Approximate values from a learned model (not calculations):

compound & method & remark & interface separation energy [J/m2] \\
\hline
Cu (001) on a rock salt-type KBr (001) substrate & ML-r2SCAN+rVV10 & this method failed a lab check & 0.4 \\
Sb (0001) on a bismite-type Bi$_{2}$O$_{3}$ (010) substrate & ML-r2SCAN+rVV10 & this method failed a lab check & 0.3 \\